A fitted model's guesses for possibly hypothetical materials (not first-principles results):

crystal & method & remark & n-type barrier height [eV] \\
\hline
Ni₃C(10-14) [R-3c]/CuI(110) [F-43m] interface & ML-r²SCAN+rVV10 with HSE06 band edges & this method failed a lab check & 1.6 \\
I4/mcm Hf2Si(101) on Pbca PdS2(001) & ML-r²SCAN+rVV10 with HSE06 band edges & this method failed a lab check & 0.4 \\